# Machine-learning estimates for known or invented materials (not simulated directly)

| formula | space group | method | long-wavelength Δn |
|---|---|---|---|
| monoclinic C16H15BrO5 | No. 4 | ML-r2SCAN+rVV10 shifted to the HSE06 gap | 0.205 |
| apatite-type Pb5V3O12Cl | - | ML-r2SCAN shifted to the HSE06 gap+SOC | 0.0192 |
| hexagonal AcCsS2 | No. 194 | ML-r2SCAN+rVV10 shifted to the HSE06 gap | 0.058 |
| monoclinic C5H5P9O6 | No. 7 | ML-r2SCAN+rVV10 shifted to the HSE06 gap | 0.063 |